Machine-learning estimates, not calculations

cubic ScPt(110)/monoclinic Pt$_{5}$Se$_{4}$(001) interface / ML-r2SCAN+rVV10 / W$_{sep}$ 2.4 J/m^2
tetragonal ZnSnAs$_{2}$(110)/tetragonal NdOBr(001) interface / ML-r2SCAN+rVV10 / W$_{sep}$ 0.26 J/m^2
rhombohedral Ba$_{2}$PCl(0001)/rhombohedral RbDyS$_{2}$(0001) interface / ML-r2SCAN+rVV10 / W$_{sep}$ 0.11 J/m^2
TiSi$_{2}$(001) (Fddd)/rhombohedral Sr$_{2}$NI(0001) interface / ML-r2SCAN+rVV10 (remark: this method failed a lab check: work of separation) / W$_{sep}$ 0.43 J/m^2
α-Co$_{2}$Si(101)/hexagonal CdSe(10-10) interface / ML-r2SCAN+rVV10 (remark: this method failed a lab check: work of separation) / W$_{sep}$ 1.82 J/m^2
Pm-3m AuZn(110) on P63/mmc Tc(10-11) / ML-r2SCAN+rVV10 / W$_{sep}$ 3.75 J/m^2
Pmc21 ScAlN2(110) [wurtzite (10-10)] on R-3m SrCN2(01-12) / ML-r2SCAN+rVV10 / W$_{sep}$ 1.26 J/m^2
orthorhombic Mo$_{2}$C(010)/α-V$_{3}$S(101) interface / ML-r2SCAN+rVV10 / W$_{sep}$ 4.9 J/m^2
monoclinic CuAl(001)/cubic BaS(100) interface / ML-r2SCAN+rVV10 (remark: this method failed a lab check: work of separation) / W$_{sep}$ 1.01 J/m^2
orthorhombic Hf$_{3}$AlN(010)/tetragonal Ta$_{3}$B$_{2}$(100) interface / ML-r2SCAN+rVV10 / W$_{sep}$ 4.94 J/m^2
trigonal SiTe$_{2}$(01-11)/tetragonal MoSi$_{2}$(101) interface / ML-r2SCAN+rVV10 / W$_{sep}$ 1.56 J/m^2
monoclinic Ni$_{3}$Sn$_{4}$(20-1)/cubic Ge(111) interface / ML-r2SCAN+rVV10 (remark: this method failed a lab check: work of separation) / W$_{sep}$ 1.96 J/m^2